Estimates, from a fitted model

For each compound: ML-estimated C11 [gigapascals]; ML-estimated formation enthalpy [eV atom⁻¹]
Ho3Ga7 = 160 -0.63
MoNbCu = 320 -0.03
trigonal Ag0.05K2.95NaCr2O8 [P-3m1] = 57 -2.04
ZnSi = 140 0.01
MnSiNi2 = 180 -0.44
CaNiF4 = 140 -3.20
Ta1.03Te0.1Se1.9 = 130 -0.87
CdClF = 100 -1.89